Approximate values: calculated results with some random noise added.

If you need the conduction band lineup (Si₀.₇₅Ge₀.₂₅ measured from Si) for the Si₀.₇₅Ge₀.₂₅/Si(001) interface (remark: the alloy is an ordered stand-in), approximate HSE06 gives about -0.04 eV.
Next is Al0.1875Ga0.8125Sb/AlAs0.0625Sb0.9375 on GaSb(001), where approximate HSE06 with spin–orbit coupling puts the conduction band lineup (AlAs₀.₀₆₂₅Sb₀.₉₃₇₅ measured from Al₀.₁₈₇₅Ga₀.₈₁₂₅Sb) at about 0.2 eV.
Based on approximate HSE06 with spin–orbit coupling, the valence band lineup (Al₀.₉₃₇₅Ga₀.₀₆₂₅P measured from Al₀.₈₁₂₅Ga₀.₁₈₇₅As₀.₆₈₇₅P₀.₃₁₂₅) for Al0.9375Ga0.0625P/Al0.8125Ga0.1875As0.6875P0.3125 on GaAs(110) is estimated at -0.2 eV.
If you need the work of interfacial separation for I4/mmm WSi2(101) on I-42d CuGaS2(110) (remark: this method failed a lab check: work of separation), approximate r²SCAN+rVV10 gives 0.80 J m-2.
For 1L bismuth selenide supported on tungsten(110) (remark: the sheet didn't stay whole), approximate r²SCAN+rVV10 gives the work of separation without relaxation as 4.51 J m-2.
This section concerns a crystalline HfMoN₂/a-Al₂O₃ stack (remark: a learned potential made the glass), whose ideal work of separation with unrelaxed surfaces in approximate r²SCAN is about 2.1 J m-2.
The value we adopt for the approximate r²SCAN metastable trap level Et − Ev (0/-) of the S–vacancy complex (S_N–V_N) in c-BN (remark: S_N–v_N(0) can rearrange into a lower defect; S_N–v_N can rearrange into a lower defect) is about 4.94 eV.
The work of interfacial separation obtained with approximate r²SCAN+rVV10 for a niobium arsenide (101)/gallium(111) junction is about 2.33 J m-2.
